Output of a DFT surrogate for possibly hypothetical materials (not simulated directly):

amorphous Ga47Mg32Sr21 oxide was studied in ML-r2SCAN (remark: a learned potential made the glass), where its formation energy per atom (ΔEf) equals -2.59 eV/atom.
Within ML-r²SCAN+D3, amorphous Ge34Sb25Ga16S25 (remark: a learned potential made the glass) is found to have a formation energy per atom (ΔEf) of -0.17 eV/atom.
Se-As-Sb glass (32 at.% As and 6 at.% Sb, balance Se) was studied in ML-r²SCAN+D3 (remark: a learned potential made the glass), where its formation energy per atom (ΔEf) equals -0.04 eV/atom.
Ge-As-Se-Te glass (28 at.% As, 23 at.% Se and 17 at.% Te, balance Ge) was studied in ML-r²SCAN+D3 (remark: a learned potential made the glass), where its formation energy per atom (ΔEf) equals 0.01 eV/atom.
SiMgTiON glass (20.3 at.% Si, 16.9 at.% Mg, 5.1 at.% Ti, 38.1 at.% O and 19.6 at.% N) was studied in ML-r2SCAN (remark: a learned potential made the glass), where its formation energy per atom (ΔEf) equals -2.29 eV/atom.
As-S-Ge-Si glass (30 at.% S, 22 at.% Ge and 14 at.% Si, balance As) was studied in ML-r²SCAN+D3 (remark: a learned potential made the glass), where its formation energy per atom (ΔEf) equals -0.15 eV/atom.
amorphous Sr48Si36Ti16 oxide was studied in ML-r2SCAN (remark: a learned potential made the glass), where its formation energy per atom (ΔEf) equals -3.21 eV/atom.
Te-As-Si glass (39 at.% As and 21 at.% Si, balance Te) was studied in ML-r²SCAN+D3 (remark: a learned potential made the glass), where its formation energy per atom (ΔEf) equals 0.07 eV/atom.
Within ML-r2SCAN, SiScLaTaON glass (23 at.% Si, 7.8 at.% Sc, 3.3 at.% La, 3 at.% Ta, 48.4 at.% O and 14.5 at.% N) (remark: a learned potential made the glass) is found to have a formation energy per atom (ΔEf) of -2.67 eV/atom.
Se-Sb-Ge-Ta glass (15 at.% Sb, 12 at.% Ge and 6 at.% Ta, balance Se) was studied in ML-r²SCAN+D3 (remark: a learned potential made the glass), where its formation energy per atom (ΔEf) equals -0.24 eV/atom.
aluminum silicon titanium oxide glass (Si/(Al+Si+Ti) = 0.3, Ti/(Al+Si+Ti) = 0.06) was studied in ML-r2SCAN (remark: a learned potential made the glass), where its formation energy per atom (ΔEf) equals -3.05 eV/atom.
Se-Ge-Si glass (41 at.% Ge and 11 at.% Si, balance Se) was studied in ML-r²SCAN+D3 (remark: a learned potential made the glass), where its formation energy per atom (ΔEf) equals -0.13 eV/atom.
AlSiON glass (30.9 at.% Al, 9.2 at.% Si, 49.6 at.% O and 10.2 at.% N) was studied in ML-r2SCAN (remark: a learned potential made the glass), where its formation energy per atom (ΔEf) equals -2.71 eV/atom.
amorphous Sc62Ta35Ti3 oxynitride with 23% N was studied in ML-r2SCAN (remark: a learned potential made the glass), where its formation energy per atom (ΔEf) equals -2.74 eV/atom.
silicon scandium lanthanum yttrium oxide glass (Sc/(Si+Sc+La+Y) = 0.34, La/(Si+Sc+La+Y) = 0.08, Y/(Si+Sc+La+Y) = 0.04) was studied in ML-r2SCAN (remark: a learned potential made the glass), where its formation energy per atom (ΔEf) equals -3.27 eV/atom.
Within ML-r2SCAN, amorphous Ga49Y32Ta19 oxide (remark: a learned potential made the glass) is found to have a formation energy per atom (ΔEf) of -2.88 eV/atom.
Within ML-r2SCAN, amorphous Sc39Si39Al22 oxynitride with 19% N (remark: a learned potential made the glass) is found to have a formation energy per atom (ΔEf) of -2.86 eV/atom.
yttrium magnesium tantalum oxide glass (Mg/(Y+Mg+Ta) = 0.38, Ta/(Y+Mg+Ta) = 0.14) was studied in ML-r2SCAN (remark: a learned potential made the glass), where its formation energy per atom (ΔEf) equals -3.26 eV/atom.
Within ML-r2SCAN, yttrium aluminum silicon oxide glass (Al/(Y+Al+Si) = 0.27, Si/(Y+Al+Si) = 0.26) (remark: a learned potential made the glass) is found to have a formation energy per atom (ΔEf) of -3.41 eV/atom.
Within ML-r²SCAN+D3, Se-As-Sb-Te glass (23 at.% As, 18 at.% Sb and 17 at.% Te, balance Se) (remark: a learned potential made the glass) is found to have a formation energy per atom (ΔEf) of -0.04 eV/atom.
Within ML-r²SCAN+D3, Te-Se-Sb-Ge glass (16 at.% Se, 8 at.% Sb and 8 at.% Ge, balance Te) (remark: a learned potential made the glass) is found to have a formation energy per atom (ΔEf) of 0.04 eV/atom.
Within ML-r²SCAN+D3, amorphous Ge13As10Se58Si19 (remark: a learned potential made the glass) is found to have a formation energy per atom (ΔEf) of -0.25 eV/atom.
silicon scandium oxide glass (Si0.9Sc0.1O1.95) was studied in ML-r2SCAN (remark: a learned potential made the glass), where its formation energy per atom (ΔEf) equals -2.97 eV/atom.
silicon aluminum strontium oxide glass (Al/(Si+Al+Sr) = 0.31, Sr/(Si+Al+Sr) = 0.11) was studied in ML-r2SCAN (remark: a learned potential made the glass), where its formation energy per atom (ΔEf) equals -3.04 eV/atom.
Se-Sb-Al-As glass (26 at.% Sb, 23 at.% Al and 11 at.% As, balance Se) was studied in ML-r²SCAN+D3 (remark: a learned potential made the glass), where its formation energy per atom (ΔEf) equals -0.48 eV/atom.
Within ML-r2SCAN, amorphous Si67Al26Sc7 oxynitride with 9% N (remark: a learned potential made the glass) is found to have a formation energy per atom (ΔEf) of -2.80 eV/atom.
Within ML-r2SCAN, silicon aluminum yttrium oxide glass (Al/(Si+Al+Y) = 0.38, Y/(Si+Al+Y) = 0.15) (remark: a learned potential made the glass) is found to have a formation energy per atom (ΔEf) of -3.12 eV/atom.
Se-Si-Ga glass (26 at.% Si and 10 at.% Ga, balance Se) was studied in ML-r²SCAN+D3 (remark: a learned potential made the glass), where its formation energy per atom (ΔEf) equals -0.43 eV/atom.
magnesium silicon aluminum oxide glass (Si/(Mg+Si+Al) = 0.34, Al/(Mg+Si+Al) = 0.18) was studied in ML-r2SCAN (remark: a learned potential made the glass), where its formation energy per atom (ΔEf) equals -2.96 eV/atom.
lanthanum aluminum silicon tantalum oxide glass (Al/(La+Al+Si+Ta) = 0.36, Si/(La+Al+Si+Ta) = 0.15, Ta/(La+Al+Si+Ta) = 0.12) was studied in ML-r2SCAN (remark: a learned potential made the glass), where its formation energy per atom (ΔEf) equals -3.35 eV/atom.
amorphous As33Ge6Al8Se53 was studied in ML-r²SCAN+D3 (remark: a learned potential made the glass), where its formation energy per atom (ΔEf) equals -0.18 eV/atom.
Within ML-r2SCAN, SiTaTiON glass (28.8 at.% Si, 5.4 at.% Ta, 1.8 at.% Ti, 42.2 at.% O and 21.7 at.% N) (remark: a learned potential made the glass) is found to have a formation energy per atom (ΔEf) of -2.19 eV/atom.